ML-r2SCAN meta-GGA gives SnGa4Ba2Ge3 in P-4m2 an elastic modulus of 57 GPa.
ML-r2SCAN meta-GGA gives Ba2SrOs3Pu3B6 in F222 an elastic modulus of 80 GPa.